ordered ZnSe₀.₇₅S₀.₂₅ (space group I4̄2m, no. 121); ML-r2SCAN with spin–orbit coupling; magnitude of the conduction-band spin splitting 0 meV
Te2O2(SO4) (space group P21212); ML-r2SCAN with spin–orbit coupling; magnitude of the conduction-band spin splitting 58 meV
CsAsP2O8 (space group P-3); ML-r2SCAN with spin–orbit coupling; magnitude of the conduction-band spin splitting 0 meV
Y₃AgTiS₇ (space group P6₃, no. 173); ML-r2SCAN with spin–orbit coupling; magnitude of the conduction-band spin splitting 0 meV
LaSc(BO3)2 (space group R-3); ML-r2SCAN with spin–orbit coupling; magnitude of the conduction-band spin splitting 0 meV
Fr₁₂BaTe₅S₄ (space group P2₁/c, no. 14); ML-r2SCAN with spin–orbit coupling; magnitude of the conduction-band spin splitting 0 meV
Ba₄Ra₃F₁₄ (space group P6̄2m, no. 189); ML-r2SCAN with spin–orbit coupling; magnitude of the conduction-band spin splitting 0 meV
Na₂BeH₄ (space group P2₁/c, no. 14); ML-r2SCAN with spin–orbit coupling; magnitude of the conduction-band spin splitting 0 meV